Properties predicted by machine learning for real and hypothetical materials (not first-principles results):

Crystal  Symmetry  Method  Lowest plasma frequency [eV]
As1 Cr4 Se3  Cmmm  ML-r²SCAN+rVV10  2.76
Ba1 La1 O4  Immm  ML-r2SCAN meta-GGA  0.73
O2 P3 Se1 Y6  C2/m  ML-r2SCAN meta-GGA  3.10
Rh1 Sn4 Y1  R-3  ML-r2SCAN meta-GGA  2.62
Ir15 Ni11 Pt2 V18  P-62m  ML-r2SCAN meta-GGA  1.66
Mg4Ir2SnGe  P-6m2  ML-r2SCAN meta-GGA  1.74
Al3 Co8 Mn4 Si1  R-3m  ML-r2SCAN meta-GGA  2.54
Cu5 Fe3 Ga1 Mg1 Zn4  Pmm2  ML-r2SCAN meta-GGA  3.79
CuPd  C2/m  ML-r2SCAN meta-GGA  5.13
C1 Sc1 Se1 Y1  P63mc  ML-r2SCAN meta-GGA  0.58
Cu1 Fe4 Pt5  P4/mmm  ML-r2SCAN meta-GGA  5.40
MnZnAs2  R-3m  ML-r2SCAN meta-GGA  4.04